# Machine-learning estimates for possibly hypothetical materials

Q: What does ML-r²SCAN+U on a learned potential's paths give for Ni migration by the vacancy mechanism in NiSiO3 (P-1) (charge: 2, path: the easiest)?
A: The migration energy barrier is 1.41 eV.

Q: What does ML-HSE06 on a learned potential's paths give for interstitial Mg diffusion in Mg3Ta2O8 (magnesium tantalum oxide) (C2/c, no. 15) (ion charge: 2, path: the easiest)?
A: The migration energy barrier is 1.04 eV.

Q: What does ML-HSE06 on a learned potential's paths give for interstitial La diffusion in LaAl3P4 (lanthanum aluminum phosphide) (P-43m, no. 215) (ion charge: 3, path: the easiest)?
A: The migration energy barrier is 1.18 eV.

Task: estimate the ML-r²SCAN on a learned potential's paths result for vacancy-mediated Mg self-diffusion in Mg6Be2ZnS9 (magnesium beryllium zinc sulfide) (P-4, no. 81) (ion charge: 2, path: the easiest).
Answer: migration energy barrier 0.77 eV

Q: What does ML-HSE06 on a learned potential's paths give for Mn migration by the vacancy mechanism in MnTe (Pnma) (charge: 2, path: the easiest)?
A: The migration energy barrier is 0.66 eV.

Task: estimate the ML-HSE06 on a learned potential's paths result for Zn migration by the vacancy mechanism in KZnInSe3 (Cmcm) (charge: 2, path: the easiest).
Answer: migration energy barrier 0.99 eV

Task: estimate the ML-HSE06 on a learned potential's paths result for Ag migration by the vacancy mechanism in AgAlTe2 (I-42d) (charge: 1, path: the easiest).
Answer: migration energy barrier 0.51 eV

Task: estimate the ML-r²SCAN on a learned potential's paths result for vacancy-mediated Ir self-diffusion in iridium (P42/nnm, no. 134) (path: the easiest).
Answer: migration energy barrier 2.51 eV

Task: estimate the ML-r²SCAN on a learned potential's paths result for O migration by the vacancy mechanism in ZnSiO3 (P212121) (charge: -2, path: the easiest).
Answer: migration energy barrier 0.98 eV

Q: What does ML-r²SCAN on a learned potential's paths give for O migration by the vacancy mechanism in MgTiO3 (R3c) (charge: -2, path: the easiest)?
A: The migration energy barrier is 0.93 eV.

Task: estimate the ML-r²SCAN+rVV10 on a learned potential's paths result for vacancy-mediated Ge self-diffusion in magnesium germanium diarsenide (Pna21, no. 33) (ion charge: 3, path: the easiest).
Answer: migration energy barrier 1.03 eV

Task: estimate the ML-r²SCAN+rVV10 on a learned potential's paths result for interstitial Cs diffusion in CsTmSe2 (cesium thulium selenide) (P63/mmc, no. 194) (ion charge: 1, path: the easiest).
Answer: migration energy barrier 0.15 eV

Task: estimate the ML-r²SCAN on a learned potential's paths result for interstitial Ca diffusion in Ca3PbTa2O9 (calcium lead tantalum oxide) (P63/mmc, no. 194) (ion charge: 2, path: the easiest).
Answer: migration energy barrier 0.79 eV

Task: estimate the ML-r²SCAN+U on a learned potential's paths result for vacancy-mediated Cr self-diffusion in RbFeCrF6 (rubidium iron chromium fluoride) (C2, no. 5) (ion charge: 1, path: the easiest).
Answer: migration energy barrier 2.07 eV

Q: What does ML-r²SCAN on a learned potential's paths give for vacancy-mediated Li self-diffusion in LiMgNbO4 (lithium magnesium niobium oxide) (P4122, no. 91) (ion charge: 3, path: the easiest)?
A: The migration energy barrier is 0.65 eV.

Q: What does ML-HSE06 on a learned potential's paths give for vacancy-mediated Li self-diffusion in ordered K0.9375Na0.125Li0.9375O (R3, no. 146) (ion charge: 2, path: the easiest)?
A: The migration energy barrier is 0.71 eV.